Rough figures, taken from calculations and perturbed at random

Compound & Space group & System & Functional & Remark & Result \\
\hline
Hf0.5Zr0.5O2 in hafnia's polar orthorhombic form, with Hf and Zr in alternate (001) planes & - & complex of La on the Zr site and Si at a Hf site & approximate HSE06 & the host may rearrange around La_Zr–Si_Hf(+1); the host may rearrange around La_Zr–Si_Hf(+2) & +2/+1 ionization level above the VBM 0.16 eV \\
4H-SiC & - & nearest-neighbour pair of a single C interstitial and substitutional S on the C site & approximate HSE06 & S_C–C_i(+3) is lower with its parts further apart; the host may rearrange around S_C–C_i(+3); S_C–C_i(+2) is lower with its parts further apart & +3/+2 thermodynamic level (from VBM) 0.5 eV \\
diamond cubic Si & Fd-3m & Ga occupying one Si site directly beside the Si monovacancy & approximate HSE06 & at or just beyond a band edge in HSE06 & transition level above valence band (-1/-2) 1.56 eV \\
monoclinic HfO2 & - & nearest-neighbor pair of substitutional Sr on the Hf sublattice and substitutional Mg on the Hf sublattice & approximate HSE06 & the host may rearrange around Mg_Hf–Sr_Hf(+1); a lower state of Mg_Hf–Sr_Hf(+1) may be missing; the host may rearrange around Mg_Hf–Sr_Hf(0) & ε(+1/0) above the valence band maximum 0.6 eV \\
diamond-cubic Ge & Fd-3m & In_Ge-N_Ge pair & approximate HSE06 & at or just beyond a band edge in HSE06 & -1/-2 level relative to the VBM 0.44 eV \\
monoclinic ZrO2 & P21/c & titanium substituting for zirconium beside a magnesium atom occupying a zirconium site & approximate HSE06 & the host may rearrange around Mg_Zr–Ti_Zr(+1) & +1/0 level relative to the VBM 1.07 eV \\
CaF2 & Fm-3m & interstitial H next to interstitial H & approximate HSE06 & - & location of ε(0/-2) above the valence band edge 8.02 eV \\
wurtzite AlN & P63mc & substitutional B on the Al site directly beside an interstitial N atom & approximate HSE06 & - & +3/+2 level relative to the VBM 0.07 eV \\
InGaZnO4 & P2/m & Ga-on-Zn substitution and interstitial H side by side, an ordered alloy & approximate HSE06 & at or just beyond a band edge in HSE06 & transition level above valence band (+2/0) 4.04 eV \\
hafnon, HfSiO4 & - & single F atom replacing O and substitutional Ti on the Hf site side by side & approximate HSE06 & some electrons of F_O–Ti_Hf(-4) may be the host's own & E(-3/-4) − E_VBM 7.19 eV \\
hexagonal La2O3 & P-3m1 & Hf on La's site next to Zr on La's site & approximate HSE06 & - & +2/0 ionization level above the VBM 4.97 eV \\
alpha-quartz SiO2 & - & Ge on Si's site next to a vacancy of Si & approximate HSE06 & Ge_Si–v_Si(-1) may not be converged; Ge_Si–v_Si(-2) can rearrange into a lower defect; Ge_Si–v_Si(-2) may not be converged; Ge_Si–v_Si can rearrange into a lower defect & E(-1/-2) − E_VBM 4.8 eV \\
bixbyite Y2O3 & - & Hf_Y-Si_Y complex & approximate HSE06 & - & location of ε(+2/0) above the valence band edge 4.53 eV \\
quartz-type GeO2 & - & single P atom replacing Ge with the Si-on-Ge substitution as its nearest neighbour & approximate HSE06 & P_Ge–Si_Ge(-1) has rearranged away from the named sites; the host may rearrange around P_Ge–Si_Ge(-1) & +1/-1 thermodynamic level (from VBM) 5.08 eV \\
α-Al2O3 & R-3c & complex of N replacing an O atom and a vacancy on the O site & approximate HSE06 & - & (+2/+1) level measured from the valence band maximum 2.22 eV \\
rhombohedral LaAlO3 & R-3c & O vacancy & approximate HSE06 & - & position of the +1/0 level above the VBM 4.08 eV \\
cuprite Cu2O & - & complex of a single Cl atom replacing O and one N atom in place of a host O atom at nearest-neighbour separation & approximate HSE06 & Cl_O–N_O can rearrange into a lower defect & position of the +1/0 level above the VBM 0.1 eV \\
h-BN & P63/mmc & 1NN complex of B at a site normally held by N with the B-on-N substitution & approximate HSE06 & - & (-1/-2) level measured from the valence band maximum 4.99 eV \\
bixbyite Sc2O3 & - & N on O's site next to N on O's site & approximate HSE06 & - & +1/-2 level, VBM-referenced 3.25 eV \\
zinc-blende GaAs & F-43m & C_As substitutional defect directly beside one As atom in place of a host Ga atom & approximate HSE06 & - & energy of the +1/0 transition above the valence band top 0.48 eV \\
zinc-blende InP & - & complex of a Cd atom occupying an In site and Zn at an In site & approximate HSE06 & Cd_In–Zn_In(-1) may not be converged & -1/-2 ionization level above the VBM 0.78 eV \\
β-Ga2O3 & - & germanium substituting for gallium paired with sulfur at an oxygen site & approximate HSE06 & - & ε(+3/+1) referenced to the valence band edge 0.98 eV \\
2H-WSe2 & - & vacant W site as a nearest neighbour of Re at a site normally held by W & approximate HSE06 & - & -1/-2 ionization level above the VBM 0.73 eV \\
CuAu-I ordered InGaAs2 & P-4m2 & first-neighbour pair formed by a vacant Ga site and a single Si atom replacing In, an ordered alloy & approximate HSE06 & Si_In–v_Ga can rearrange into a lower defect & transition level above valence band (-1/-2) 1.12 eV \\